Surrogate-model predictions

Crystal, Functional, Remark, Result
cubic ZrIr₃ (100) grown on cubic CsH (100), ML-r2SCAN+rVV10, this method failed a lab check: work of separation, work of separation (WoS) 1.8 J m⁻²
InSe (0001) [P-6m2] grown on cubic AlP (111)A, ML-r2SCAN+rVV10, -, work of separation (WoS) 0.4 J m⁻²
hexagonal TaB₂ (0001) grown on rhombohedral RbErO₂ (10-14), ML-r2SCAN+rVV10, this method failed a lab check: work of separation, work of separation (WoS) 1.3 J m⁻²
P6/mmm TiB2(0001) on P-3m1 CaZn2As2(10-11), ML-r2SCAN+rVV10, this method failed a lab check: work of separation, work of separation (WoS) 2.5 J m⁻²
Pm-3m CoGa(110) on R-3 Mo3Te4(10-11), ML-r2SCAN+rVV10, -, work of separation (WoS) 1.1 J m⁻²
tetragonal MnGa (001) grown on cubic TbN (100), ML-r2SCAN+rVV10, this method failed a lab check: work of separation, work of separation (WoS) 2.5 J m⁻²
Pm-3m VIr3(110) on P-31m BaSb2O6(10-11), ML-r2SCAN+rVV10, this method failed a lab check: work of separation, work of separation (WoS) 2.5 J m⁻²
R-3m NiBr2(0001) on I4/mmm Sr4P2O(101), ML-r2SCAN+rVV10, -, work of separation (WoS) 0.5 J m⁻²
tetragonal HfO₂ (001) grown on tetragonal CuAlS₂ (110), ML-r2SCAN+rVV10, -, work of separation (WoS) 1.6 J m⁻²
hexagonal K₃As (10-10) grown on hexagonal K₃Sb (0001), ML-r2SCAN+rVV10, -, work of separation (WoS) 0.5 J m⁻²
tetragonal PbBrF (001) grown on cubic K₂Te (111), ML-r2SCAN+rVV10, -, work of separation (WoS) 0.2 J m⁻²
P63/mmc WB2(0001) on Fm-3m ZrO2(110), ML-r2SCAN+rVV10, this method failed a lab check: work of separation, work of separation (WoS) 2.2 J m⁻²
tetragonal YSi₂ (001) grown on tetragonal BiOBr (001), ML-r2SCAN+rVV10, this method failed a lab check: work of separation, work of separation (WoS) 0.5 J m⁻²
CuAu (101) on a fluorite-structured CoSi₂ (111) substrate, ML-r2SCAN+rVV10, "this method has passed no lab check, and failed one on pairs that react", interfacial cleavage energy 2.8 J m⁻²
cubic Rb₂Te (111) grown on rhombohedral Ba₃As₂O₈ (0001), ML-r2SCAN+rVV10, -, work of separation (WoS) 0.7 J m⁻²
tetragonal ZnGeAs₂ (100) grown on tetragonal SmSF (001), ML-r2SCAN+rVV10, -, work of separation (WoS) 0.8 J m⁻²